{"formula": "Co3FeSmB(10-10) surface", "sg": "P6/mmm", "xc": "ML-r2SCAN", "WF [eV]": 3.61}
{"formula": "Fe5Ba2Ge4(001) surface", "sg": "C2/m", "xc": "ML-r2SCAN", "WF [eV]": 1.97}
{"formula": "Al2O3 with a largely disordered La metal gate", "xc": "ML-r2SCAN", "remark": "a learned potential made the glass; this method failed a lab check", "EWF [eV]": 3.36}
{"formula": "TaIrTe4(001) on a NiSb(10-11) substrate", "xc": "ML-r²SCAN+rVV10", "remark": "this method failed a lab check", "work of separation [J/m^2]": 0.97}